Machine-learning estimates for possibly hypothetical materials.

With ML-r²SCAN, we obtain for BaSn2S2BrO [P21/c] (at 300 K) an isotopically pure lattice thermal conductivity of 0.9 W/(m K). Calculations on NaFeSbO4 [Pnma] (at 300 K) with ML-r2SCAN+U yield an isotopically pure lattice thermal conductivity of 4 W/(m K). Calculations on YIrO₃ [Pnma, orthorhombic] (at 300 K) with ML-r²SCAN yield an isotopically pure lattice thermal conductivity of 6 W/(m K). With ML-r²SCAN, we obtain for KNa₂PO₄ [Amm2, orthorhombic] (temperature: 300) a mean lattice thermal conductivity with one isotope of each element at 300 K by the Boltzmann equation in r2SCAN of 1.5 W/(m K). With ML-r²SCAN, we obtain for CaLa₂In₂Sn₂O₁₀ [Cccm, orthorhombic] (at 300 K) an isotopically pure lattice thermal conductivity of 2.8 W/(m K). Calculations on Ca3W2O9 [R-3c] with ML-r²SCAN yield a mean lattice thermal conductivity with one isotope of each element at 300 K by the Boltzmann equation in r2SCAN of 1.7 W/(m K). Calculations on Na₂Cu₂NpS₄ [C2/m, monoclinic] with ML-r²SCAN yield a mean lattice thermal conductivity with one isotope of each element at 300 K by the Boltzmann equation in r2SCAN of 1.8 W/(m K). Calculations on Sr₄PoO₇ [P2₁, monoclinic] (at 300 K) with ML-r²SCAN yield an isotopically pure lattice thermal conductivity of 1.4 W/(m K).